Calculated results with some random noise added

According to approximate HSE06, B on Si's site next to a vacancy of C in 4H-SiC has a binding energy (positive if they attract) (Fermi level at mid-gap) of 2.23 eV.
According to approximate HSE06, the 1NN complex of one N atom in place of a host O atom with La substituting for Hf in ferroelectric orthorhombic HfO2 has a binding energy (Fermi level at the conduction band's bottom) of -0.47 eV.
According to approximate HSE06, one Sn atom in place of a host Si atom directly beside a single Pt atom replacing Si in c-Si has a ε(+1/0) − E_V of 0.41 eV.